Sc2Se3 (2L) by ML-r2SCAN+rVV10 (remark: this method failed a lab check) -> work of separation 0.291 J/m²
GeP2Se6 (2L) by ML-r2SCAN+rVV10 (remark: this method failed a lab check) -> work of separation 0.270 J/m²
PtNCl bilayer (space group No. 59) by ML-r2SCAN+rVV10 (remark: this method failed a lab check) -> work of separation 0.280 J/m²
NbTe2I2 (2L) by ML-r2SCAN+rVV10 (remark: this method failed a lab check) -> work of separation 0.238 J/m²
InP2S7 (2L) by ML-r2SCAN+rVV10 (remark: this method failed a lab check) -> work of separation 0.224 J/m²
LaGeI (2L) by ML-r2SCAN+rVV10 (remark: this method failed a lab check) -> work of separation 0.230 J/m²
Ta3GeS6 (2L) by ML-r2SCAN+rVV10 (remark: this method failed a lab check) -> work of separation 0.382 J/m²
CdPSe3 (2L) by ML-r2SCAN+rVV10 (remark: this method failed a lab check) -> work of separation 0.249 J/m²
bilayer SrSnF4 by ML-r2SCAN+rVV10 (remark: this method failed a lab check) -> work of separation 0.334 J/m²
Mn5S2I6 (2L) by ML-r2SCAN+rVV10 (remark: this method failed a lab check) -> work of separation 0.240 J/m²
PuTe2S (2L) by ML-r2SCAN+rVV10 (remark: this method failed a lab check) -> work of separation 0.379 J/m²
bilayer CoNiS4 by ML-r2SCAN+rVV10 (remark: this method failed a lab check) -> work of separation 0.791 J/m²